Machine-learning estimates, not calculations

monoclinic ZrO2, 1NN complex of the Cl-on-O substitution with Cd on the Zr sublattice by ML-predicted HSE06 → binding energy evaluated at mid-gap 1.4 eV